Pm-3m ZrIr3(100) on P21/c Ba2Bi2O5(100) / ML-r2SCAN+rVV10 (remark: this method failed a lab check) / work of separation 1.86 J/m²
orthorhombic RuAs₂ (010) covered by cubic PbSe (110) / ML-r2SCAN+rVV10 (remark: this method failed a lab check) / work of separation 0.88 J/m²